Compound  Space group  Functional  Transverse sound speed [km/s]
Cr5AgSn3  P4/nmm  ML-DFT-r2SCAN  2.25